# ML estimates for real and hypothetical materials (not first-principles results)

With ML-DFT-r2SCAN, we obtain for a neutral Mo vacancy in strontium molybdate in I41/a (Mo-rich) a formation enthalpy of 12.80 eV.
With ML-DFT-r2SCAN, we obtain for a neutral Zn vacancy in ScYZnO4 in R3m (Zn-rich) a formation enthalpy of 6.27 eV.